These calculated values have been blurred a little, so none is exact.

Q: What is the approximate r2SCAN segregation energy E<sub>seg</sub> from the In<sub>0.25</sub>Ga<sub>0.75</sub>N interior for S_N at the In<sub>0.25</sub>Ga<sub>0.75</sub>N/GaN(0001) interface (2.85×10¹⁴ cm⁻²)? A: -0.1 eV.
The short answer is that the approximate r2SCAN segregation energy E<sub>seg</sub> from the Al<sub>0.5</sub>Ga<sub>0.5</sub>As interior for Al<sub>0.5</sub>Ga<sub>0.5</sub>As on GaAs(001) with F incorporated interstitially at the interface (1.56×10¹⁴ cm⁻²) is -0.1 eV.
For N in place of Ge or Si at the interface of Ge on Si0.25Ge0.75(001) (1.59×10¹⁴ per cm²) (remark: another sort of site lies lower; the alloy is an ordered stand-in), the interfacial segregation energy (Ge bulk reference) at the approximate HSE06 level of theory is about -0.15 eV.
According to approximate r2SCAN, the segregation energy E<sub>seg</sub> from the Si<sub>0.5</sub>Ge<sub>0.5</sub> interior for substitutional P on Ge or Si sites at the Si<sub>0.5</sub>Ge<sub>0.5</sub>/Ge(001) interface (1.55×10¹⁴ cm⁻²) (remark: the alloy is an ordered stand-in) equals 0.1 eV.
The approximate r2SCAN segregation energy E<sub>seg</sub> from the Al<sub>0.25</sub>Ga<sub>0.75</sub>As interior for Se_As at the Al<sub>0.25</sub>Ga<sub>0.75</sub>As/GaAs(001) interface (1.56×10¹⁴ cm⁻²) is about 0.05 eV.
We consider Ge on (110) Si with P substitution for either Ge or Si at the interface (0.8×10¹⁴ cm⁻²), for which the approximate r2SCAN interfacial segregation energy (Si bulk reference) is 0.0 eV.
The predicted segregation energy E<sub>seg</sub> from the GaN interior for scandium substituted for gallium or indium at the interface between In<sub>0.25</sub>Ga<sub>0.75</sub>N and the GaN(0001) substrate (2.85×10¹⁴ cm⁻²) (remark: a nearly equal site gives another shift), using approximate HSE06, is -0.1 eV.
What does approximate r2SCAN give for the segregation energy E<sub>seg</sub> from the In<sub>0.5</sub>Ga<sub>0.5</sub>As interior of zinc substituted for gallium or indium at the interface between In<sub>0.5</sub>Ga<sub>0.5</sub>As and the InP(001) substrate (0.72×10¹⁴ cm⁻²)? about 0.08 eV.
Density functional theory with approximate HSE06 puts the segregation energy E<sub>seg</sub> from the GaAs interior for In<sub>0.5</sub>Ga<sub>0.5</sub>P on GaAs(001) with F incorporated interstitially at the interface (1.56×10¹⁴ cm⁻²) at -0.23 eV.
Method: approximate HSE06; property: interfacial segregation energy (Ge bulk reference); structure: interstitial O at the Ge/Si(111) interface (1.95×10¹⁴ cm⁻²); value: -1.42 eV.
